{"compound": "rhombohedral BAlO₃", "space_group": "#161", "method": "ML-DFT (r2SCAN)", "predicted band gap [eV]": 7.06}
{"compound": "Hg0.1875Mg0.8125S0.3125Se0.6875/In0.1875Al0.8125As0.9375Sb0.0625 on Zn0.125Mg0.875Se(001)", "method": "ML-HSE06+SOC", "remark": "this method failed a lab check", "hole barrier from the first layer into the second [eV]": -1.29}